Estimates from a network trained on simulations (not simulated directly)

Al2 Mg4 Te7 in P32; ML-r²SCAN+rVV10; mean κ_lat at 300 K with no phonon–isotope scattering (r2SCAN phonon BTE) 3.1 W m⁻¹ K⁻¹
Mg2ZnAs2 in I41/acd, at 300 K; ML-r²SCAN+rVV10; lattice thermal conductivity κ_pure of isotopically pure material 1.7 W m⁻¹ K⁻¹
ordered Mg0.5Hg0.5S in Pmn21; ML-r²SCAN+rVV10; mean κ_lat at 300 K with no phonon–isotope scattering (r2SCAN phonon BTE) 1.4 W m⁻¹ K⁻¹
RaAg2GeS4 in I222, temperature: 300; ML-r²SCAN+rVV10; mean κ_lat at 300 K with no phonon–isotope scattering (r2SCAN phonon BTE) 0.9 W m⁻¹ K⁻¹
H6 K2 O6 Sn1 in R-3, for T = 300 K; ML-DFT (r2SCAN); lattice thermal conductivity κ_pure of isotopically pure material 2.5 W m⁻¹ K⁻¹
Sr3MgFe2(CO3)6 in P-1, at 300 K; ML-r²SCAN+U; lattice thermal conductivity κ_pure of isotopically pure material 2.3 W m⁻¹ K⁻¹
Ca4 F10 Mg1 in I4/m, for T = 300 K; ML-DFT (r2SCAN); lattice thermal conductivity κ_pure of isotopically pure material 4 W m⁻¹ K⁻¹
BaHf3O4F6 in C2, at 300 K; ML-DFT (r2SCAN); lattice thermal conductivity κ_pure of isotopically pure material 2.3 W m⁻¹ K⁻¹